- amorphous Ta89Ti11 oxide: ML-r2SCAN with HSE06's shift (remark: a learned potential made the glass; this method failed a lab check) estimated E$_{Tauc}$ 4.5 eV
- F-43m ZnTe(110) on P42/m La2Pd2O5(110): ML-r2SCAN+rVV10 (remark: this method failed a lab check) work per unit area to separate the interface into two free surfaces 0.7 J m-2
- CdZn$_2$Se$_3$ [Cmc2$_1$], (1 0 0) slab: ML-r2SCAN+rVV10 E$_{vac}$ − E$_{VBM}$ 6.1 eV
- Li5AuO4 [I-4], Li vacancy: ML-r2SCAN with HSE06 band edges (remark: further charges may be stable) (+/0) defect level above the top of the valence band 0.5 eV